Surrogate-model predictions

According to surrogate HSE, a substitutional O impurity at the N site neighboring a substitutional Se impurity at the N site in h-boron nitride has a binding energy (positive if they attract) (O_N(0) + Se_N(0) → O_N–Se_N(0)) of 1.34 eV.
According to ML-predicted HSE, substitutional Al neighboring substitutional Ga in elemental silicon has a binding energy (positive if they attract) (Al_Si(-1) + Ga_Si(-1) → Al_Si–Ga_Si(-2)) of -0.67 eV.
At the ML-HSE level, a substitutional P impurity at the Zn site neighboring a vacant Zn site in zinc monoxide shows a binding energy (positive if they attract) (between neutral defects) of 4.86 eV.
At the estimated HSE level, a substitutional Mg impurity at the Al site neighboring a substitutional Mg impurity at the Al site in alpha-aluminum(III) oxide shows a binding energy (positive if they attract) (Mg_Al(0) + Mg_Al(+1) → Mg_Al–Mg_Al(+1)) of 0.51 eV.
According to ML-estimated HSE, Ge on Al's site next to interstitial Co in wurtzite AlN [P63mc] has a binding energy (positive if they attract) (Ge_Al(+1) + Co_i(0) → Ge_Al–Co_i(+1)) of 0.29 eV.
At the surrogate HSE level, a substitutional Lu impurity at the Hf site neighboring a vacant Hf site in monoclinic hafnium(IV) oxide [P2₁/c] shows a binding energy (positive if they attract) (Lu_Hf(-1) + v_Hf(0) → Lu_Hf–v_Hf(-1)) of 0.25 eV.
At the ML-HSE level, a substitutional Sc impurity at the Ga site neighboring interstitial Fe in gallium mononitride shows a binding energy (positive if they attract) (Fermi level at the conduction band's bottom) of 0.34 eV.
At the ML-HSE level, a substitutional Na impurity at the La site neighboring a substitutional W impurity at the La site in hexagonal lanthanum sesquioxide [P-3m1] shows a binding energy (positive if they attract) (Na_La(-2) + W_La(+2) → Na_La–W_La(0)) of 0.75 eV.
According to estimated HSE, a substitutional W impurity at the Ga site neighboring a substitutional Zr impurity at the Ga site in beta-gallium sesquioxide has a binding energy (positive if they attract) (W_Ga(0) + Zr_Ga(+1) → W_Ga–Zr_Ga(+1)) of 0.08 eV.
At the estimated HSE level, Li on Ca's site next to Te on F's site in CaF2 [Fm-3m] shows a binding energy (positive if they attract) (between neutral defects) of 4.31 eV.
At the estimated HSE level, a substitutional Sn impurity at the Si site neighboring a vacant C site in 4H-carborundum [P6₃mc] shows a binding energy (positive if they attract) (Sn_Si(0) + v_C(0) → Sn_Si–v_C(0)) of 1.66 eV.
According to ML-HSE, Be on Sc's site next to Nb on Sc's site in cubic Sc2O3 [Ia-3] has a binding energy (positive if they attract) (Fermi level at the conduction band's bottom) of 0.06 eV.
According to surrogate HSE, a substitutional Si impurity at the Zr site neighboring interstitial N in m-zirconium(IV) oxide has a binding energy (positive if they attract) (Fermi level at the conduction band's bottom) of 0.26 eV.
According to ML-predicted HSE, a substitutional Y impurity at the Ge site neighboring interstitial Li in zinc-blende SiGe (ordered mixed crystal) has a binding energy (positive if they attract) (between neutral defects) of 1.53 eV.
At the surrogate HSE level, a substitutional C impurity at the O site neighboring interstitial vanadium in zircon-type ZrSiO₄ shows a binding energy (positive if they attract) (Fermi level at the valence band's top) of -4.3 eV.
At the estimated HSE level, a substitutional Mg impurity at the Al site neighboring a substitutional Zr impurity at the Al site in aluminium arsenide shows a binding energy (positive if they attract) (between neutral defects) of 2.18 eV.
According to estimated HSE, Sn on Ga's site next to Sn on In's site in CuAu-I ordered InGaAs2 [P-4m2] (an ordered alloy) has a binding energy (positive if they attract) (Fermi level at the valence band's top) of -0.26 eV.
At the ML-HSE level, a substitutional Cl impurity at the Sb site neighboring a substitutional Zn impurity at the Ga site in gallium(III) antimonide shows a binding energy (positive if they attract) (Cl_Sb(+2) + Zn_Ga(-1) → Cl_Sb–Zn_Ga(+1)) of 0.84 eV.
According to surrogate HSE, a substitutional Na impurity at the B site neighboring interstitial Li in c-boron monoarsenide has a binding energy (positive if they attract) (between neutral defects) of 2.37 eV.
According to estimated HSE, O on Te's site next to Sb on Cd's site in zinc-blende CdTe [F-43m] has a binding energy (positive if they attract) (Fermi level at mid-gap) of 0.31 eV.
According to ML-estimated HSE, a substitutional Li impurity at the Si site neighboring interstitial C in β-trisilicon tetranitride has a binding energy (positive if they attract) (Li_Si(0) + C_i(+2) → Li_Si–C_i(+2)) of 3.73 eV.
According to surrogate HSE, a substitutional Y impurity at the Mo site neighboring a vacant S site in 2H-moly disulfide has a binding energy (positive if they attract) (Y_Mo(-2) + v_S(0) → Y_Mo–v_S(-2)) of 0.67 eV.
At the ML-HSE level, substitutional As neighboring substitutional Mg in germanium shows a binding energy (positive if they attract) (As_Ge(+1) + Mg_Ge(-2) → As_Ge–Mg_Ge(-1)) of 1.02 eV.
According to estimated HSE, a substitutional Na impurity at the Si site neighboring O on the Si site in low quartz (silicon(IV) oxide) has a binding energy (positive if they attract) (Na_Si(+1) + O_Si(+1) → Na_Si–O_Si(+2)) of 1.92 eV.
According to ML-estimated HSE, Na on Cu's site next to Sb on Cu's site in Cu2O [Pn-3m] has a binding energy (positive if they attract) (between neutral defects) of 0.15 eV.
At the ML-predicted HSE level, a substitutional Sc impurity at the Ge site neighboring interstitial H in rutile germanium(IV) oxide shows a binding energy (positive if they attract) (Fermi level at mid-gap) of 0.74 eV.
At the estimated HSE level, a substitutional Ca impurity at the In site neighboring interstitial H in indium monophosphide shows a binding energy (positive if they attract) (Ca_In(-1) + H_i(+1) → Ca_In–H_i(0)) of 0.75 eV.
At the ML-predicted HSE level, a substitutional As impurity at the Hf site neighboring a substitutional Sn impurity at the Si site in hafnon (hafnium(IV) silicate) shows a binding energy (positive if they attract) (As_Hf(-1) + Sn_Si(-2) → As_Hf–Sn_Si(-3)) of 0.75 eV.
At the surrogate HSE level, Y on Ti's site next to interstitial K in tetragonal SrTiO3 [I4/mcm] shows a binding energy (positive if they attract) (between neutral defects) of 3 eV.